ML-DFT-r2SCAN gives AcO3 (space group Aea2) an electronic permittivity by r2SCAN of 3.58.